Approximate values: calculated results with some random noise added.

Here the binding energy (positive if they attract) (Ca_Al(0) + Li_Al(0) → Ca_Al–Li_Al(0)) for a substitutional Ca impurity at the Al site neighboring a substitutional Li impurity at the Al site (Ca_Al–Li_Al) in 2H-aluminum nitride is given by approximate r2SCAN meta-GGA as about 0.17 eV.
Here the binding energy (positive if they attract) (Hf_Zr(0) + O_i(0) → Hf_Zr–O_i(0)) for a substitutional Hf impurity at the Zr site neighboring an O interstitial (Hf_Zr–Oᵢ) in monoclinic zirconium dioxide is given by approximate r2SCAN meta-GGA as about -0.47 eV.
For a substitutional Sc impurity at the Zr site neighboring interstitial H (Sc_Zr–Hᵢ) in monoclinic zirconium dioxide, the binding energy (positive if they attract) (Sc_Zr(-1) + H_i(+1) → Sc_Zr–H_i(0)) at the approximate PBE0 level of theory is 0.54 eV.
For the binding energy (positive if they attract) (C_Si(0) + v_Ge(0) → C_Si–v_Ge(0)) of a substitutional C impurity at the Si site neighboring a Ge vacancy (C_Si–V_Ge) in zinc-blende Si₀.₅Ge₀.₅ (an ordered alloy) (remark: C_Si–v_Ge(0) can rearrange into a lower defect; C_Si(0) can rearrange into a lower defect; v_Ge(0) can rearrange into a lower defect), approximate HSE06 hybrid DFT yields about 0.62 eV.
The predicted binding energy (positive if they attract) (Sb_Ge(+1) + v_Ge(-2) → Sb_Ge–v_Ge(-1)) for the Sb–vacancy pair (E center) (Sb_Ge–V_Ge) in diamond-cubic germanium, using approximate HSE06 hybrid DFT, is about 1.04 eV.
Using approximate PBE0, we find that the binding energy (positive if they attract) (Al_Zr(-1) + Si_Hf(-1) → Al_Zr–Si_Hf(-2)) for a substitutional Al impurity at the Zr site neighboring a substitutional Si impurity at the Hf site (Al_Zr–Si_Hf) in ordered Hf₀.₅Zr₀.₅O₂ (Pc, #7, an ordered alloy) (remark: some electrons of Al_Zr–Si_Hf(-2) may be the host's own) is about 0.4 eV.
In approximate PBE0, the binding energy (positive if they attract) (Ga_Al(0) + Zr_Al(0) → Ga_Al–Zr_Al(0)) associated with Ga on Al's site next to Zr on Al's site in wurtzite AlN (P63mc) is -0.18 eV.
System: a substitutional Be impurity at the Ga site neighboring interstitial H (Be_Ga–Hᵢ) in monoclinic gallium(III) oxide; functional: approximate HSE06 hybrid DFT; binding energy (positive if they attract) (Fermi level at the conduction band's bottom): 0.68 eV.
Approximate PBE0 | a substitutional Li impurity at the Ga site neighboring a substitutional S impurity at the O site (Li_Ga–S_O) in β-gallium(III) oxide | binding energy (positive if they attract) (Li_Ga(-2) + S_O(0) → Li_Ga–S_O(-2)) | about 0.1 eV
